ML-r2SCAN+U shifted to the HSE06 gap gives CrCuNaF6 (C2/c, no. 15) an optical absorption edge at 10 μm⁻¹ (direct transitions only) of 5.6 eV. ML-r2SCAN+rVV10 shifted to the HSE06 gap predicts that Ca3Sr5Se8 (R-3m, no. 166) has an optical absorption edge at 10 μm⁻¹ (direct transitions only) of 3.8 eV. ML-r2SCAN+U shifted to the HSE06 gap gives Tc2ZnO5 (Cc, no. 9) an optical absorption edge at 10 μm⁻¹ (direct transitions only) of 2.5 eV. ML-r2SCAN+rVV10 shifted to the HSE06 gap gives VNa2CsTe4 (P21, no. 4) an optical absorption edge at 10 μm⁻¹ (direct transitions only) of 1.6 eV. ML-r2SCAN shifted to the HSE06 gap + SOC predicts that C15H13N3O2 (P-1, no. 2) has an optical absorption edge at 10 μm⁻¹ (direct transitions only) of 3.4 eV. ML-r2SCAN+U shifted to the HSE06 gap predicts that MoRb5O5 (C2/m, no. 12) has an optical absorption edge at 10 μm⁻¹ (direct transitions only) of 2.3 eV. ML-r2SCAN+rVV10 shifted to the HSE06 gap predicts that NdLiCl4 (I41/a, no. 88) has an optical absorption edge at 10 μm⁻¹ (direct transitions only) of 6.3 eV. ML-r2SCAN+U shifted to the HSE06 gap predicts that V5CoO12 (P1, no. 1) has an optical absorption edge at 10 μm⁻¹ (direct transitions only) of 1.5 eV. ML-r2SCAN+rVV10 shifted to the HSE06 gap gives ScIn2K3Se6 (C2/m, no. 12) an optical absorption edge at 10 μm⁻¹ (direct transitions only) of 2.9 eV. ML-r2SCAN shifted to the HSE06 gap predicts that RuK2O4 (Pnma, no. 62) has an optical absorption edge at 10 μm⁻¹ (direct transitions only) of 3.1 eV. ML-r2SCAN+rVV10 shifted to the HSE06 gap gives BeGdCsO3 (Cmcm, no. 63) an optical absorption edge at 10 μm⁻¹ (direct transitions only) of 6.2 eV. ML-r2SCAN+rVV10 shifted to the HSE06 gap gives Cu2TlCsCl4 (I222, no. 23) an optical absorption edge at 10 μm⁻¹ (direct transitions only) of 4.7 eV. ML-r2SCAN+rVV10 shifted to the HSE06 gap predicts that C6H4N2S2 (P21/c, no. 14) has an optical absorption edge at 10 μm⁻¹ (direct transitions only) of 3.6 eV. ML-r2SCAN+U shifted to the HSE06 gap predicts that Sr2ZnMo4O22Se4 (P1, no. 1) has an optical absorption edge at 10 μm⁻¹ (direct transitions only) of 3.6 eV. ML-r2SCAN shifted to the HSE06 gap predicts that Cs2NaCoH6 (Fm-3m) has an optical absorption edge at 10 μm⁻¹ (direct transitions only) of 5.8 eV. ML-r2SCAN shifted to the HSE06 gap + SOC gives HgAl2Te4 (I-4) an optical absorption edge at 10 μm⁻¹ (direct transitions only) of 2.4 eV. ML-r2SCAN+rVV10 shifted to the HSE06 gap predicts that Sr6Sb3P (P21/c) has an optical absorption edge at 10 μm⁻¹ (direct transitions only) of 2.1 eV. ML-r2SCAN shifted to the HSE06 gap predicts that LiTlO2 (R-3m) has an optical absorption edge at 10 μm⁻¹ (direct transitions only) of 3.2 eV. ML-r2SCAN+U+rVV10 shifted to the HSE06 gap predicts that CsTi3Rh3I6Cl18 (R3m) has an optical absorption edge at 10 μm⁻¹ (direct transitions only) of 1.8 eV. ML-r2SCAN+rVV10 shifted to the HSE06 gap predicts that Ga7In4Al21As8N24 (Cm, no. 8) has an optical absorption edge at 10 μm⁻¹ (direct transitions only) of 4.0 eV. ML-r2SCAN+rVV10 shifted to the HSE06 gap predicts that IrCs2Cl2F4 (I4/mmm, no. 139) has an optical absorption edge at 10 μm⁻¹ (direct transitions only) of 4.9 eV. ML-r2SCAN+rVV10 shifted to the HSE06 gap gives AlY3Sr2Sb2Te11 (P-3, no. 147) an optical absorption edge at 10 μm⁻¹ (direct transitions only) of 2.1 eV. ML-r2SCAN shifted to the HSE06 gap gives Zn6Mg4Sr3Ba2P10 (Pm-3m, no. 221) an optical absorption edge at 10 μm⁻¹ (direct transitions only) of 2.8 eV. ML-r2SCAN+rVV10 shifted to the HSE06 gap predicts that C4H7BrINS2 (Cc, no. 9) has an optical absorption edge at 10 μm⁻¹ (direct transitions only) of 3.7 eV. ML-r2SCAN+rVV10 shifted to the HSE06 gap predicts that V2Tm9Ce3S20 (P21/m, no. 11) has an optical absorption edge at 10 μm⁻¹ (direct transitions only) of 3.1 eV. ML-r2SCAN+rVV10 shifted to the HSE06 gap gives C8H8Ni2N4O5Se (P-1) an optical absorption edge at 10 μm⁻¹ (direct transitions only) of 4.1 eV. ML-r2SCAN shifted to the HSE06 gap predicts that WNb2Na2S6 (R32, no. 155) has an optical absorption edge at 10 μm⁻¹ (direct transitions only) of 2.1 eV. ML-r2SCAN+rVV10 shifted to the HSE06 gap gives RbNaAg2Cl4 (I222) an optical absorption edge at 10 μm⁻¹ (direct transitions only) of 4.8 eV. ML-r2SCAN+rVV10 shifted to the HSE06 gap gives Be2HgFr2H8 (R-3m, no. 166) an optical absorption edge at 10 μm⁻¹ (direct transitions only) of 5.1 eV. ML-r2SCAN+rVV10 shifted to the HSE06 gap gives RhAgCs2Br6 (Fm-3m, no. 225) an optical absorption edge at 10 μm⁻¹ (direct transitions only) of 2.8 eV. ML-r2SCAN shifted to the HSE06 gap predicts that UPa3K4O12 (Im-3m, no. 229) has an optical absorption edge at 10 μm⁻¹ (direct transitions only) of 6.0 eV. ML-r2SCAN+U shifted to the HSE06 gap predicts that Cr2Y4Zn3O12 (C2/m, no. 12) has an optical absorption edge at 10 μm⁻¹ (direct transitions only) of 5.4 eV.